A fitted model's guesses for possibly hypothetical materials (not first-principles results):

glassy Se-Ge-Te (32 at.% Ge and 22 at.% Te, balance Se) by ML-r2SCAN+D3 (remark: a learned potential made the glass) → formation energy E$_{f}$ -0.09 eV per atom
glassy Te-Ga-Al (20 at.% Ga and 5 at.% Al, balance Te) by ML-r2SCAN+D3 (remark: a learned potential made the glass) → formation energy E$_{f}$ -0.13 eV per atom
glassy Se-As-Sb (16 at.% As and 6 at.% Sb, balance Se) by ML-r2SCAN+D3 (remark: a learned potential made the glass) → formation energy E$_{f}$ 0.02 eV per atom
glassy LaSiON (21 at.% La, 17.9 at.% Si, 48.2 at.% O and 12.8 at.% N) by ML-r²SCAN (remark: a learned potential made the glass) → formation energy E$_{f}$ -2.97 eV per atom